Estimates, from a fitted model

Columns: ML-estimated band gap [eV]; ML-estimated volume per atom [Å³]; ML-estimated room-temperature thermal conductivity [W/(m K)]
Eu2AlSe4 1.68 26.9 1.21
Sb1.9Cr0.1Te3 0.26 31.5 1.04
Cr4SnSe7 0.76 21.0 1.73
Ba3V2(TeO4)4 3.05 16.46 1.16
BiCl2.97Br0.03 3.35 27.1 0.55
AgAl2AsTe2 1.82 27.1 1.60
Fd-3m Nd2NbLaO7 3.80 14.45 0.94
K3La0.98Ce0.02P2O8 7.58 14.82 1.78
Rb2Sr(SeO4)2 4.98 16.61 1.18
GaN0.9999C0.0001 3.37 11.47 181
Na3H3RuO4Cl2 2.01 13.66 1.82
In4Ag2S11 1.72 21.6 1.58
Ca3Sm6Tm4Cd2S20 2.43 23.4 1.23
Cs3B6BrO10 (#160) 6.39 15.17 1.53
Tl0.96K0.04YS2 2.10 25.8 1.31
KCdAs 0.43 27.7 2.52
ScSiTe3 0.86 29.8 1.81
Nd3YSe6 1.51 25.9 1.05
Cd0.34Zn0.66Se 2.25 24.4 3.32
Nd3CuGeS7 2.44 21.5 1.00
EuErAgSe3 1.79 25.1 0.98
SrBe2Sb2 0.75 23.3 6.7
TiCoBi2O6 1.97 12.72 1.59
Cd2AlAgS4 2.56 22.9 1.16